melt-quenched amorphous SiO2-Al2O3-TiO2 (22.7 mol% Al2O3 and 8.6 mol% TiO2, balance SiO2) by ML-r²SCAN (remark: a learned potential made the glass) -> form. energy -2.99 eV per atom
melt-quenched amorphous Se33Te32Ge23Sb7As5 by ML-r2SCAN+D3 (remark: a learned potential made the glass) -> form. energy -0.05 eV per atom
amorphous Si10Ga9Se73S8 by ML-r2SCAN+D3 (remark: a learned potential made the glass) -> form. energy -0.20 eV per atom
amorphous Sb25Te39Se36 by ML-r2SCAN+D3 (remark: a learned potential made the glass) -> form. energy -0.04 eV per atom
melt-quenched amorphous Se46Ga30Ge13Te11 by ML-r2SCAN+D3 (remark: a learned potential made the glass) -> form. energy -0.42 eV per atom
amorphous Si58Al28Y14 oxynitride with 35% N by ML-r²SCAN (remark: a learned potential made the glass) -> form. energy -2.38 eV per atom
melt-quenched amorphous S57Sb22Ge21 by ML-r2SCAN+D3 (remark: a learned potential made the glass) -> form. energy -0.20 eV per atom
melt-quenched amorphous Se60Ge17As16Te7 by ML-r2SCAN+D3 (remark: a learned potential made the glass) -> form. energy -0.09 eV per atom
melt-quenched amorphous Sc0.41Si0.34Mg0.19Al0.06O1.27N0.21 by ML-r²SCAN (remark: a learned potential made the glass) -> form. energy -2.96 eV per atom
amorphous Al55Si45 oxynitride with 20% N by ML-r²SCAN (remark: a learned potential made the glass) -> form. energy -2.59 eV per atom
melt-quenched amorphous Si0.72Nb0.28O1.86N0.18 by ML-r²SCAN (remark: a learned potential made the glass) -> form. energy -2.67 eV per atom
melt-quenched amorphous S68Ge20Ga12 by ML-r2SCAN+D3 (remark: a learned potential made the glass) -> form. energy -0.34 eV per atom
melt-quenched amorphous Te56Ge39As5 by ML-r2SCAN+D3 (remark: a learned potential made the glass) -> form. energy 0.06 eV per atom
amorphous As48Sb9Se43 by ML-r2SCAN+D3 (remark: a learned potential made the glass) -> form. energy 0.00 eV per atom
melt-quenched amorphous SiO2-SrO-TiO2 (31 mol% SrO and 6 mol% TiO2, balance SiO2) by ML-r²SCAN (remark: a learned potential made the glass) -> form. energy -3.07 eV per atom
amorphous Al69Mg31 oxide by ML-r²SCAN (remark: a learned potential made the glass) -> form. energy -3.04 eV per atom
melt-quenched amorphous Si0.86Y0.14O1.65N0.18 by ML-r²SCAN (remark: a learned potential made the glass) -> form. energy -2.79 eV per atom
melt-quenched amorphous GeO2-MgO-La2O3 (43.6 mol% MgO and 11.7 mol% La2O3, balance GeO2) by ML-r²SCAN (remark: a learned potential made the glass) -> form. energy -2.75 eV per atom
amorphous Ti13Se87 by ML-r2SCAN+D3 (remark: a learned potential made the glass) -> form. energy -0.16 eV per atom
melt-quenched amorphous Te43Ge29S28 by ML-r2SCAN+D3 (remark: a learned potential made the glass) -> form. energy -0.07 eV per atom
amorphous Si29Sb30Se31Te10 by ML-r2SCAN+D3 (remark: a learned potential made the glass) -> form. energy -0.08 eV per atom
melt-quenched amorphous Se42Ge31As16S11 by ML-r2SCAN+D3 (remark: a learned potential made the glass) -> form. energy -0.12 eV per atom
amorphous Ge13Se7S71Te9 by ML-r2SCAN+D3 (remark: a learned potential made the glass) -> form. energy -0.04 eV per atom
melt-quenched amorphous Ta0.44Si0.29Mg0.27O0.98N0.65 by ML-r²SCAN (remark: a learned potential made the glass) -> form. energy -2.12 eV per atom
amorphous Ge37As17S46 by ML-r2SCAN+D3 (remark: a learned potential made the glass) -> form. energy -0.13 eV per atom
amorphous Al46Ta31Si23 oxide by ML-r²SCAN (remark: a learned potential made the glass) -> form. energy -3.00 eV per atom
amorphous As11Sb5Te84 by ML-r2SCAN+D3 (remark: a learned potential made the glass) -> form. energy 0.11 eV per atom
amorphous Si91Sc9 oxynitride with 23% N by ML-r²SCAN (remark: a learned potential made the glass) -> form. energy -2.46 eV per atom
melt-quenched amorphous Al0.48Ta0.46Sr0.06O1.65N0.18 by ML-r²SCAN (remark: a learned potential made the glass) -> form. energy -2.83 eV per atom
melt-quenched amorphous Te32Sb27Se22Ge19 by ML-r2SCAN+D3 (remark: a learned potential made the glass) -> form. energy -0.03 eV per atom
melt-quenched amorphous As56S18Sb16Si10 by ML-r2SCAN+D3 (remark: a learned potential made the glass) -> form. energy -0.05 eV per atom
amorphous Al63Ta21Ge11Sr5 oxide by ML-r²SCAN (remark: a learned potential made the glass) -> form. energy -2.99 eV per atom